Estimated by a model fitted to DFT

We ran ML-predicted r2SCAN on interstitial Ru [+2] in HfO2 (monoclinic) and found that its migration enthalpy is 3.62 eV.